Estimated by a model fitted to DFT

| Formula | Functional | Remark | Work of separation [J/m²] |
|---|---|---|---|
| Fd-3m LaMg2(111) on P42/nmc ZrO2(101) | ML-estimated r2SCAN+rVV10 | this method failed a lab check: work of separation | 1.4 |
| Cu3Au(111) on Mo-ended Mo3Si(110) (A15 structure) | ML-estimated r2SCAN+rVV10 | this method has passed no lab check, and failed one on pairs that react | 3.9 |
| InP (110)/SrBiO₃ (10-1) junction | ML-estimated r2SCAN+rVV10 | - | 1.9 |
| Sr₃P₂O₈ (01-12)/Ca₂PI (10-14) junction | ML-estimated r2SCAN+rVV10 | - | 0.7 |
| Pm-3m TmAu(100) on I4/mcm Ta2Ni(110) | ML-estimated r2SCAN+rVV10 | - | 3.9 |
| LiTl (110)/WP₂ (010) junction | ML-estimated r2SCAN+rVV10 | - | 1.3 |
| Mo (100)/HfRu (111) junction | ML-estimated r2SCAN+rVV10 | - | 4.9 |
| P213 RuSi(110) on R3m BaTiO3(11-20) | ML-estimated r2SCAN+rVV10 | - | 1.4 |
| Sb (0001) on BaO-terminated BaZrO₃ (001) (cubic perovskite type) | ML-estimated r2SCAN+rVV10 | this method failed a lab check: a work of adhesion's change between two substrates | 0.3 |
| P6222 NbSi2(10-10) on Fm-3m NaCl(100) | ML-estimated r2SCAN+rVV10 | this method failed a lab check: work of separation | 0.8 |
| Mo₃Ga (100)/TbZn (110) junction | ML-estimated r2SCAN+rVV10 | - | 3.4 |
| Ta₃B₂ (100)/Ti₂GaC (10-10) junction | ML-estimated r2SCAN+rVV10 | - | 3.3 |
| ZnGa₂S₄ (100)/SrO (100) junction | ML-estimated r2SCAN+rVV10 | - | 0.4 |
| ThSe₂ (101)/Cu₂CdSiTe₄ (110) junction | ML-estimated r2SCAN+rVV10 | - | 0.5 |
| tetragonal HfO₂ (001)/ZrGeO₄ (001) junction | ML-estimated r2SCAN+rVV10 | - | 2.1 |
| Cu (110)/SrZnF₄ (112) junction | ML-estimated r2SCAN+rVV10 | this method failed a lab check: work of separation | 0.9 |